# Machine-learning estimates for materials that may not exist (not first-principles results)

C₁₃H₈Br₂ClVO in P-1 by ML-r²SCAN+rVV10 shifted to the HSE06 gap => optical birefringence (λ → ∞) 0.3
Eu₂NaF₇ in R-3m by ML-r²SCAN shifted to the HSE06 gap => optical birefringence (λ → ∞) 0.012
FeAsTe in P21/c by ML-r²SCAN shifted to the HSE06 gap => optical birefringence (λ → ∞) 0.21
Cu₂Sc₃WP₆O₂₄ in P1 by ML-r²SCAN+U shifted to the HSE06 gap => optical birefringence (λ → ∞) 0.08
Cs2TeI2Br4 in I4/mmm by ML-r²SCAN+rVV10 shifted to the HSE06 gap => optical birefringence (λ → ∞) 0.4
Mg₅Hf₂La₃N₉ in R-3 by ML-r²SCAN shifted to the HSE06 gap => optical birefringence (λ → ∞) 0.08
Sr₃P₂Pt₃F₂₄ in P-31c by ML-r²SCAN shifted to the HSE06 gap with spin–orbit coupling => optical birefringence (λ → ∞) 0.04
RhNd₂CaO₆ in P2₁/c by ML-r²SCAN shifted to the HSE06 gap => optical birefringence (λ → ∞) 0.18
LiCeH₂Cl₈ in P-1 by ML-r²SCAN+rVV10 shifted to the HSE06 gap => optical birefringence (λ → ∞) 0.13
Ca5GeP2 in Pnma by ML-r²SCAN+rVV10 shifted to the HSE06 gap => optical birefringence (λ → ∞) 0.11
Sr3ScAs3 in Pnma by ML-r²SCAN+rVV10 shifted to the HSE06 gap => optical birefringence (λ → ∞) 0.08
Ca7Ti4FeN11 in Pna21 by ML-r²SCAN shifted to the HSE06 gap => optical birefringence (λ → ∞) 0.07
selenium dichloride (SeCl₂) in P1 by ML-r²SCAN+rVV10 shifted to the HSE06 gap => optical birefringence (λ → ∞) 0.5
Tl₃₄H₂₈CoF₄O₁₀ in P-1 by ML-r²SCAN+rVV10 shifted to the HSE06 gap => optical birefringence (λ → ∞) 0.05
In₆Li₃Rb₃I₁₆Br₈ in R-3 by ML-r²SCAN+rVV10 shifted to the HSE06 gap => optical birefringence (λ → ∞) 0.020
CuAuF4 in P-1 by ML-r²SCAN shifted to the HSE06 gap => optical birefringence (λ → ∞) 0.4
SrCsNaH₄ in Cmcm by ML-r²SCAN shifted to the HSE06 gap => optical birefringence (λ → ∞) 0.010
Mn₁₀H₁₈N₈MgO₂ in P-1 by ML-r²SCAN+rVV10 shifted to the HSE06 gap => optical birefringence (λ → ∞) 0.25
CrCs₄O₄ in Cmcm by ML-r²SCAN+U shifted to the HSE06 gap => optical birefringence (λ → ∞) 0.025
Ce₄Ge₂PSe₆Cl₇ in Cm by ML-r²SCAN shifted to the HSE06 gap with spin–orbit coupling => optical birefringence (λ → ∞) 0.12
HgLi₄As₂ in R-3m by ML-r²SCAN+rVV10 shifted to the HSE06 gap => optical birefringence (λ → ∞) 0.6
Mg₂CaSrK₄Br₁₂ in P2₁/c by ML-r²SCAN+rVV10 shifted to the HSE06 gap => optical birefringence (λ → ∞) 0.004
BeTlCsCl₄ in P2₁/m by ML-r²SCAN+rVV10 shifted to the HSE06 gap => optical birefringence (λ → ∞) 0.026
GaLaPo₂ in R-3m by ML-r²SCAN+rVV10 shifted to the HSE06 gap => optical birefringence (λ → ∞) 0.05
ZrScTlSe₅ in Cmcm by ML-r²SCAN shifted to the HSE06 gap => optical birefringence (λ → ∞) 0.3
C6H8Br4N4Zn in C2/c by ML-r²SCAN shifted to the HSE06 gap with spin–orbit coupling => optical birefringence (λ → ∞) 0.19
Ti₂HgCl₆ in Cmm2 by ML-r²SCAN+U+rVV10 shifted to the HSE06 gap => optical birefringence (λ → ∞) 0.20
RbNpH2F8 in P-1 by ML-r²SCAN+rVV10 shifted to the HSE06 gap => optical birefringence (λ → ∞) 0.08
Na2CeAg2O4 in P-1 by ML-r²SCAN shifted to the HSE06 gap => optical birefringence (λ → ∞) 0.18
SrBaCs₂H₆ in P2₁/m by ML-r²SCAN shifted to the HSE06 gap => optical birefringence (λ → ∞) 0.012
Al₂BaTe₄ in Fddd by ML-r²SCAN+rVV10 shifted to the HSE06 gap => optical birefringence (λ → ∞) 0.13
La₂TlRb₃O₆ in C2/m by ML-r²SCAN shifted to the HSE06 gap => optical birefringence (λ → ∞) 0.10